Learned estimates of DFT results for known or invented materials (not first-principles results):

| Crystal | Space group | Theory | Result |
|---|---|---|---|
| K2SrTh2Mo6O24 | P-1, #2 | ML-GW (G0W0@r2SCAN) | predicted least direct gap with spin-orbit coupling 5.80 eV |
| BaZn3FeGaO7 | P-4b2, #117 | ML-r2SCAN | largest shear d 19.3 pC/N |
| praseodymium oxide Pr2O3 | C2/m, #12 | ML-r2SCAN | cohesive energy 6.93 eV/atom |
| barium indium antimonide Ba3In2Sb4 | C2/m, #12 | ML-r2SCAN+rVV10 | vibrational free energy (298 K) -73 meV/atom |